Calculated results with some random noise added

| Compound | System | Method | Remark | E_C − ε(+3/+2) [eV] |
|---|---|---|---|---|
| α-quartz SiO2 | complex of a B atom occupying a Si site and N on the O site | approximate HSE06 | B_Si–N_O(+3) may not be converged; B_Si–N_O(+2) has rearranged away from the named sites; the host may rearrange around B_Si–N_O(+2); the host may rearrange around B_Si–N_O(+3) | 7.68 |